Machine-learning estimates, not calculations

When Si substituting for Zn as a nearest neighbour of Nb on the Zn sublattice in InGaZnO4 (space group P2/m) (an ordered alloy) is calculated with ML-estimated HSE06, the binding energy of the +2 complex is -0.39 eV. We ran ML-estimated HSE06 on Re at a site normally held by Ga paired with the C_Sb substitutional defect at nearest-neighbour distance in zinc-blende GaSb and found that its neutral-state association energy is 0.6 eV. When W migration by the vacancy mechanism in Al2O3 (space group C2/m) (θ-phase, on Al's site, paired with a vacancy of Al, charge -2) is calculated with ML-r2SCAN, the energy barrier for diffusion (excluding formation) is 3.1 eV. When a pair made of an interstitial vanadium atom and an interstitial Ni atom in diamond cubic Si (space group Fd-3m) is calculated with surrogate HSE06 (remark: shallow levels aren't counted), the (2+/1+) charge transition level above the VBM is 0.29 eV. When the Ba_Zr-C_O pair in monoclinic ZrO2 is calculated with ML-HSE06, the equilibrium binding energy at the host's own trapped hole's level is 0.95 eV. We ran ML-predicted HSE06 on a nearest-neighbor pair of Ge in place of one Ga atom and a Cu_Ga substitution in β-Ga2O3 (remark: shallow levels aren't counted) and found that its transition level below conduction band (0/-1) is 1.73 eV. We ran ML-HSE06 on Be_int carrying total charge +2 in WS2 (bulk 2H) and found that its energy barrier for diffusion (excluding formation) is 0.61 eV. When the first-neighbour pair formed by a single C vacancy and Cl substituting for C in diamond (C) is calculated with ML-estimated HSE06, the charge-conserving binding energy for Cl_C(0) + v_C(-1) → Cl_C–v_C(-1) is 8.79 eV. When beryllium replacing an aluminum atom beside arsenic replacing a nitrogen atom in wurtzite AlN is calculated with estimated HSE06, the binding energy of the complex formed via As_N(+3) + Be_Al(0) → As_N–Be_Al(+3) is 2.83 eV. When the As monovacancy with the Zr_Ga substitutional defect as its nearest neighbour in CuAu-I ordered InGaAs2 (space group P-4m2) (an ordered alloy) is calculated with surrogate HSE06 (remark: shallow levels aren't counted), the distance of the +1/0 level below the conduction band is 0.19 eV. When a N interstitial beside Cd replacing a Ga atom in wurtzite GaN is calculated with surrogate HSE06, the binding energy (positive if they attract) (Cd_Ga(0) + N_i(+2) → Cd_Ga–N_i(+2)) is 1.79 eV. We ran ML-r2SCAN on interstitially diffusing S [+2] in Si3N4 (β-phase) and found that its migration barrier is 0.72 eV. We ran ML-estimated HSE06 on interstitial vanadium paired with an Al atom occupying a Si lattice site in 4H-carborundum (space group No. 186) and found that its E_bind (Al_Si^{-1} + vanadium_i^{0} -> (Al_Si–vanadium_i)^{-1}, energy released on pairing) is 0.33 eV. When arsenic substituting for germanium paired with a platinum atom occupying a germanium site in zinc-blende SiGe (an ordered alloy) is calculated with ML-HSE06 (remark: shallow levels aren't counted), the +1/0 thermodynamic level (from VBM) is 0.42 eV. We ran surrogate r2SCAN on Te_O with a neighbouring V_O with charge -2 in Y3Al5O12 (space group Ia-3d) (garnet) and found that its migration enthalpy is 4.29 eV. We ran ML-predicted HSE06 on Cu at an interstitial site and Ta on the Hf sublattice side by side in polar orthorhombic HfO2 (remark: shallow levels aren't counted) and found that its -2/-3 ionization level above the VBM is 5.29 eV. When a nearest-neighbor pair of phosphorus in place of one silicon atom and a Be_Si substitution in α-quartz SiO2 (space group P3221) is calculated with surrogate HSE06, the fixed-charge binding energy (q = 0) is 1.54 eV. When the Ta_La substitutional defect in the first coordination shell of the C_La substitutional defect in A-type La2O3 is calculated with surrogate HSE06, the binding energy (attraction positive) for C_La(-3) + Ta_La(+2) → C_La–Ta_La(-1) is 1.62 eV. We ran estimated r2SCAN on As substituting Ir and migrating via a Ir vacancy in Ir (space group Fm-3m) (fcc) and found that its migration enthalpy is 1.99 eV. We ran ML-r2SCAN on He_int in fcc Pt and found that its migration barrier is 0.46 eV. We ran ML-estimated r2SCAN on Be atom at an interstitial site in charge state 0 in bulk 2H-MoS2 and found that its migration energy is 0.96 eV. We ran ML-HSE06 on the nearest-neighbour pair of the N_i defect and Hf substituting for Y in cubic Y2O3 and found that its binding energy of the complex formed via Hf_Y(+1) + N_i(-1) → Hf_Y–N_i(0) is 0.72 eV. When substitutional S on the O sublattice paired with a missing Sn atom in tetragonal rutile SnO2 is calculated with ML-estimated HSE06 (remark: shallow levels aren't counted), the transition level for +5/+4 relative to the VBM is 1.03 eV. We ran surrogate r2SCAN on Pd interstitial with charge +2 in BN (zinc-blende) and found that its rate-limiting migration barrier is 2.62 eV. We ran estimated HSE06 on a complex of substitutional Sr on the Hf site and B occupying one Si site at nearest-neighbour separation in hafnon (HfSiO4) and found that its binding energy for all-neutral constituents is 1.43 eV. We ran estimated HSE06 on Te on O's site next to interstitial Li in litharge-type SnO and found that its pair binding energy for a Fermi level at the valence band's top is 0.25 eV. We ran estimated HSE06 on the nearest-neighbour pair of the Bi-on-Ge substitution and Be occupying one Ge site in α-Ge and found that its pair binding energy at total charge -1 is 0.83 eV. We ran ML-HSE06 on Ag_int, q = +2 in zircon, ZrSiO4 and found that its kinetic barrier to long-range diffusion is 0.27 eV. We ran estimated HSE06 on the nearest-neighbour pair of one Zn atom in place of a host Ga atom and substitutional Zn on the Ga site in zinc-blende GaP (remark: shallow levels aren't counted) and found that its ε(0/-1) measured down from the conduction band edge is 2.18 eV. We ran ML-predicted HSE06 on Cl occupying one N site in the first coordination shell of Mg on the Si sublattice in sinoite (Si2N2O) and found that its binding energy with pair and constituents neutral is 7.56 eV. We ran ML-estimated HSE06 on the Fe_Ti-V_Ti pair [0] in TiO2 (space group P42/mnm) (rutile) and found that its kinetic barrier to long-range diffusion is 1.86 eV. We ran ML-HSE06 on interstitial H next to a N_i interstitial in zinc-blende CdTe and found that its neutral complex dissociation energy is 2.27 eV.